Estimated by a model fitted to DFT

TaN (11-20) [P-62m]/orthorhombic Rb2ZnCl4 (011) was studied in surrogate r2SCAN+rVV10 (remark: this method failed a lab check: work of separation), where its interfacial work of separation equals 0.36 J m-2. Within surrogate r2SCAN+rVV10, I4/mcm W2B(101) on Ia-3 Gd2O3(110) (remark: this method failed a lab check: work of separation) is found to have an interfacial work of separation of 2.75 J m-2.